Machine-learning estimates, not calculations

1. α-germanium, Te-vacancy complex (Te_Ge–v_Ge): ML-estimated hybrid DFT (HSE06) binding energy of the complex (positive if bound) for EF at the CBM 2.7 eV
2. c-indium oxide, F–Li defect pair (F_O–Li_In): surrogate hybrid DFT (HSE06) binding energy of the complex (positive if bound) for F_O^+ + Li_In^- -> (F_O–Li_In)^0 1.03 eV
3. alpha-gallium nitride, Cd–Hf defect pair (Cd_Ga–Hf_Ga): surrogate hybrid DFT (HSE06) binding energy of the complex (positive if bound) for Cd_Ga^0 + Hf_Ga^+ -> (Cd_Ga–Hf_Ga)^+ 0.17 eV
4. wurtzite AlN in P63mc, interstitial H next to interstitial N: surrogate hybrid DFT (HSE06) binding energy of the complex (positive if bound) for EF at the VBM -0.83 eV
5. diamond cubic silicon in Fd-3m, Hf-vacancy complex (Hf_Si–v_Si): estimated hybrid DFT (HSE06) binding energy of the complex (positive if bound) for Hf_Si^0 + v_Si^- -> (Hf_Si–v_Si)^- 1.84 eV
6. monoclinic zirconia in P2_1/c, La–Se defect pair (La_Zr–Se_O): ML-hybrid DFT (HSE06) binding energy of the complex (positive if bound) for La_Zr^+ + Se_O^4+ -> (La_Zr–Se_O)^5+ 1.3 eV
7. hafnon (hafnium silicate), Y–K defect pair (Y_Hf–K_i): surrogate hybrid DFT (HSE06) binding energy of the complex (positive if bound) for Y_Hf^- + K_i^- -> (Y_Hf–K_i)^2- -0.12 eV
8. molybdenite (molybdenum disulfide) in P6_3/mmc, C–Be defect pair (C_Mo–Be_i): ML-hybrid DFT (HSE06) binding energy of the complex (positive if bound) for EF at midgap 2.86 eV
9. zinc-blende gallium arsenide, Mg–Nb defect pair (Mg_Ga–Nb_Ga): estimated hybrid DFT (HSE06) binding energy of the complex (positive if bound) for Mg_Ga^- + Nb_Ga^+ -> (Mg_Ga–Nb_Ga)^0 0.33 eV
10. rock-salt magnesium oxide, Ag_i migration, q=+2: ML-DFT (r2SCAN) migration barrier 0.66 eV
11. zinc-blende InP in F-43m, B on In's site next to a vacancy of In: ML-hybrid DFT (HSE06) binding energy of the complex (positive if bound) for B_In^0 + v_In^2- -> (B_In–v_In)^2- 0.15 eV
12. monoclinic gallium oxide, vacancy–Cu defect pair (v_Ga–Cu_i): ML-estimated hybrid DFT (HSE06) binding energy of the complex (positive if bound) for v_Ga^- + Cu_i^+ -> (v_Ga–Cu_i)^0 3.69 eV
13. monoclinic HfO2 in P21/c, Li on Hf's site next to interstitial F: estimated hybrid DFT (HSE06) (remark: shallow levels aren't counted) double acceptor level (-/2-) above Ev 1.43 eV
14. bixbyite scandium oxide, Ag_i migration, q=+2: ML-DFT (r2SCAN) migration barrier 1.49 eV
15. rhombohedral lanthanum aluminate, Fe_i migration, q=+3: surrogate hybrid DFT (HSE06) migration barrier 2.1 eV
16. C in Fd-3m, Sb on C's site next to Zn on C's site: ML-predicted hybrid DFT (HSE06) binding energy of the complex (positive if bound) for neutral defects 5.71 eV
17. h-boron nitride in P6_3/mmc, N–Sr defect pair (N_B–Sr_B): ML-estimated hybrid DFT (HSE06) binding energy of the complex (positive if bound) for neutral defects 2.67 eV
18. B4 zinc oxide, F–Zn defect pair (F_O–Zn_i): estimated hybrid DFT (HSE06) (remark: shallow levels aren't counted) transition level (3+/+) above Ev 2.13 eV
19. monoclinic HZO in Pc, Fe–K defect pair (Fe_Zr–K_i), an ordered alloy: estimated hybrid DFT (HSE06) binding energy of the complex (positive if bound) for neutral defects 4.85 eV
20. ZnTe in F-43m, Mn migration by the interstitial mechanism, zinc-blende, charge +2: ML-DFT (r2SCAN) migration barrier 0.59 eV
21. beta-Si3N4 in P63/m, Fe on Si's site next to P on Si's site: surrogate hybrid DFT (HSE06) binding energy of the complex (positive if bound) for Fe_Si^2- + P_Si^- -> (Fe_Si–P_Si)^3- -0.21 eV
22. CuAu-I ordered InGaAs2 in P-4m2, Be on Ga's site next to Na on In's site, an ordered alloy: estimated hybrid DFT (HSE06) (remark: shallow levels aren't counted) double acceptor level (-/2-) above Ev 0.31 eV
23. tetragonal germanium dioxide, Be–Nb defect pair (Be_Ge–Nb_Ge): ML-predicted hybrid DFT (HSE06) (remark: shallow levels aren't counted) acceptor level (0/-) above Ev 0.88 eV
24. Si2N2O in Cmc21, C migration by the vacancy mechanism, orthorhombic, on N's site, paired with a vacancy of N, charge +2: surrogate DFT (r2SCAN) migration barrier 3.83 eV
25. hexagonal lanthanum oxide in P-3m1, Cl–In defect pair (Cl_O–In_La): ML-hybrid DFT (HSE06) (remark: shallow levels aren't counted) transition level (3+/+) above Ev 0.53 eV
26. alpha-quartz silica in P3_221, C–Te defect pair (C_Si–Te_O): ML-hybrid DFT (HSE06) (remark: shallow levels aren't counted) double donor level (2+/+) above Ev 1.48 eV
27. cassiterite (stannic oxide), Re dopant on a Sn site adjacent to a S dopant on an O site: surrogate hybrid DFT (HSE06) binding energy of the complex (positive if bound) for EF at midgap 0.11 eV
28. anatase titanium dioxide, Re_i migration, q=+5: ML-estimated DFT (r2SCAN) migration barrier 1.69 eV
29. alpha-tin monoxide in P4/nmm, Ag–Sn defect pair (Ag_Sn–Sn_i): ML-estimated hybrid DFT (HSE06) binding energy of the complex (positive if bound) for neutral defects 1.43 eV
30. theta-alumina in C2/m, Ca–Ca defect pair (Ca_Al–Ca_Al): ML-predicted hybrid DFT (HSE06) binding energy of the complex (positive if bound) for neutral defects 0.54 eV
31. monoclinic IGZO in P2/m, Fe–Be defect pair (Fe_Ga–Be_i), an ordered alloy: surrogate hybrid DFT (HSE06) binding energy of the complex (positive if bound) for Fe_Ga^- + Be_i^2+ -> (Fe_Ga–Be_i)^+ 1.29 eV
32. zinc-blende ZnSe, S_i migration, q=+2: surrogate DFT (r2SCAN) migration barrier 0.78 eV